Neither calculated nor measured, every value below is a machine-learned model's estimate of what the named method would find. Some random noise has been added.

The table lists the estimated r2SCAN minimum segregation energy (interface minus semiconductor interior, at the most favourable site) for the WNi4/Si(111) heterointerface hosting a substitutional P atom (remark: an idealized interface) as -1.34 eV.
Next is the amorphous Lu0.8Nb0.2O1.7/Ge(001) heterointerface hosting a single S atom replacing Ge (remark: an idealized interface; a learned potential made the glass), where estimated r2SCAN puts the segregation energy at -1.4 eV.
System: interstitial Mn where amorphous Sc2O3 meets Si3Ge(001) (remark: an idealized interface; a learned potential made the glass); functional: estimated r2SCAN; interfacial segregation energy (energy at the preferred interface site, taking the semiconductor interior as zero): -0.11 eV.
The estimated r2SCAN number for the dopant segregation energy of an interstitial Li atom where amorphous Hf0.5Zr0.5O1.45N0.36 meets Si(001) (remark: an idealized interface; a learned potential made the glass) is -2.27 eV.
Entry for the MgPd/Si(111) heterointerface hosting interstitial Sc (remark: an idealized interface): estimated r2SCAN segregation energy (final minus initial energy as the dopant leaves the semiconductor interior for the best interface site) = -1.88 eV.
Our estimated r2SCAN estimate of the bulk-to-interface transfer energy (dopant energy at the best interface site minus that in the semiconductor) for the Al/SiGe(001) interface with substitutional In on the Si site (remark: an idealized interface) is -0.68 eV.
In the estimated r2SCAN description of an interstitial vanadium atom where Er (hcp) meets Si(001) (remark: an idealized interface), the bulk-to-interface transfer energy (dopant energy at the best interface site minus that in the semiconductor) is -2.1 eV.
